Calculated results with some random noise added

Within approximate hybrid DFT (HSE06), O on C's site next to a vacancy of C in 3C-SiC in F-43m is found to have a trap depth E_c − E_t (3+/2+) of 1.74 eV.
The C_{Ga}–C_{Ga} center in GaN was studied in approximate hybrid DFT (HSE06), where its trap level E_t − E_v (1-/2-) equals 3.12 eV.
Within approximate hybrid DFT (HSE06), the Mg_{Al}–C_{Al} center in alpha-Al2O3 is found to have a trap level E_t − E_v (0/1-) of 4.74 eV.
Within approximate hybrid DFT (HSE06), the H_{i}–Zr_{Hf} center in ferroelectric orthorhombic HfO2 is found to have a binding energy of the complex (> 0 is attractive) for Fermi level at the host's own trapped hole's level of 0.05 eV.